Estimates, from a fitted model

Columns: ML-estimated formation enthalpy [eV/atom]; ML-estimated melting temperature [K]
AgSe is -0.10 870
Gd3Ru4 is -0.27 1600
BiOBr0.1I0.9 is -1.0 900
Ir0.91Se1.6Te0.4 is -0.39 1500
C3Ni7 (space group No. 62) is 0.07 1300
Br6Cd3FeI2 is -0.9 720
Mn0.02Co16.4Te4 is 0.00 1400
CrGaS2 is -0.9 1300
KBr0.07Cl0.93 is -2.3 990
bismuth monofluoride (BiF) is -1.4 690
Ta0.04V2.96As2 is -0.55 1900
F5Sc2 is -4.0 1400
Zn4H4Pt3O12 is -1.2 1200
Na3GdFe3F15 is -3.0 1000
Pt20Zr7 is -1.1 2300
Ta5Te8 is -0.43 1600
HfAl1.15Zn1.85 is -0.42 1500
SSb (space group No. 194) is -0.26 860
Bi2Cl2Ga6O11 is -1.9 1400
As8Se3 is -0.05 690
O8Se3Zn2 is -1.2 810
Te2Tm is -1.2 1600
Cu0.368Li0.552Fe2.07S4 is -0.64 1200
europium(III) bromide (EuBr3) is -2.0 880